orthorhombic intermetallic CaLaPd2Mn4 [No. 38]
functional: ML-r²SCAN
atomisation energy per atom: 3.74 eV atom⁻¹

orthorhombic Hf3 Na4 O9 [No. 19]
functional: ML-r2SCAN+rVV10
atomisation energy per atom: 5.95 eV atom⁻¹

Li2In2Te3 [C2/m]
functional: ML-r2SCAN+rVV10
atomisation energy per atom: 3.02 eV atom⁻¹

tetragonal O12 Si1 Zr5 [No. 127]
functional: ML-r2SCAN+rVV10
atomisation energy per atom: 7.43 eV atom⁻¹

tetragonal intermetallic ZrNb2Ga4 [No. 139]
functional: ML-r²SCAN
atomisation energy per atom: 4.77 eV atom⁻¹

triclinic Ba1 F1 P1 Se2 [No. 2]
functional: ML-r2SCAN+rVV10
atomisation energy per atom: 4.35 eV atom⁻¹

tetragonal intermetallic NiCa3 [No. 115]
functional: ML-r2SCAN+rVV10
atomisation energy per atom: 2.87 eV atom⁻¹

cubic Cd1 Cl6 Cs2 Ge1 [No. 225]
functional: ML-r2SCAN+rVV10
atomisation energy per atom: 3.20 eV atom⁻¹

rhombohedral Ge1 Sr4 Te5 [No. 166]
functional: ML-r2SCAN+rVV10
atomisation energy per atom: 4.04 eV atom⁻¹

rhombohedral intermetallic Ti5Co8Au2In5 [No. 166]
functional: ML-r²SCAN
atomisation energy per atom: 4.26 eV atom⁻¹

orthorhombic Sr2LaCu3O7 (strontium lanthanum copper oxide) [No. 47]
functional: ML-r²SCAN
atomisation energy per atom: 5.07 eV atom⁻¹

tetragonal intermetallic Ca2Ga2Sn [No. 127]
functional: ML-r²SCAN
atomisation energy per atom: 3.15 eV atom⁻¹

orthorhombic intermetallic Ca6Ru2La [No. 71]
functional: ML-r²SCAN
atomisation energy per atom: 3.23 eV atom⁻¹

Cs3LiU2S6 [C2/m]
functional: ML-r2SCAN+rVV10
atomisation energy per atom: 4.60 eV atom⁻¹

trigonal C4 N8 Sc1 Ta4 Zr7 [No. 156]
functional: ML-r²SCAN
atomisation energy per atom: 7.52 eV atom⁻¹

rhombohedral intermetallic CeRhIr2Ga4 [No. 166]
functional: ML-r²SCAN
atomisation energy per atom: 5.12 eV atom⁻¹

monoclinic Ba1 Cl3 H1 [No. 14]
functional: ML-r2SCAN+rVV10
atomisation energy per atom: 3.72 eV atom⁻¹

trigonal Au2GaSb6 (gold gallium antimonide) [No. 162]
functional: ML-r²SCAN
atomisation energy per atom: 2.82 eV atom⁻¹

monoclinic Gd3Pd7Si4 (gadolinium palladium silicide) [No. 12]
functional: ML-r²SCAN
atomisation energy per atom: 5.16 eV atom⁻¹

triclinic Bi2 Ca1 O6 Si1 [No. 2]
functional: ML-r²SCAN
atomisation energy per atom: 5.11 eV atom⁻¹

CuLaO2(OH)2 [C2/c]
functional: ML-r2SCAN+rVV10
atomisation energy per atom: 4.91 eV atom⁻¹

monoclinic Hg4 S6 Si1 [No. 9]
functional: ML-r²SCAN
atomisation energy per atom: 2.57 eV atom⁻¹

rhombohedral As3 K1 Se6 [No. 160]
functional: ML-r²SCAN
atomisation energy per atom: 2.73 eV atom⁻¹

Rh3Zn7 [Im-3m]
functional: ML-r²SCAN
atomisation energy per atom: 2.97 eV atom⁻¹

K2SnSb2 [Fmmm]
functional: ML-r2SCAN+rVV10
atomisation energy per atom: 2.61 eV atom⁻¹

monoclinic Fr2Ba2PaS5 (francium barium protactinium sulfide) [No. 12]
functional: ML-r²SCAN
atomisation energy per atom: 4.71 eV atom⁻¹

trigonal Ba1 H2 Hg1 Lu2 O4 [No. 154]
functional: ML-r²SCAN
atomisation energy per atom: 5.01 eV atom⁻¹

orthorhombic RhInSb2 (rhodium indium antimonide) [No. 64]
functional: ML-r2SCAN+rVV10
atomisation energy per atom: 3.85 eV atom⁻¹

monoclinic Cu2AuGe4 (copper gold germanide) [No. 12]
functional: ML-r²SCAN
atomisation energy per atom: 3.69 eV atom⁻¹

triclinic ZnHgF5 (zinc mercury fluoride) [No. 2]
functional: ML-r²SCAN
atomisation energy per atom: 2.71 eV atom⁻¹

triclinic C15H13I2MnN3 [No. 2]
functional: ML-r2SCAN+rVV10
atomisation energy per atom: 5.01 eV atom⁻¹

rhombohedral P1 Sc2 Se1 [No. 166]
functional: ML-r2SCAN+rVV10
atomisation energy per atom: 5.54 eV atom⁻¹